Surrogate-model predictions

At the surrogate r2SCAN+rVV10 level, the hexagonal ZnO(0001)A/6H SiC(0001)A interface shows a work of interfacial separation of 5.7 J m⁻².
According to surrogate r2SCAN+rVV10, the WC-type MoP(0001)/trigonal SrMg₂Sb₂(101̄1) interface (remark: this method failed a lab check: work of separation) has a work of interfacial separation of 1.93 J m⁻².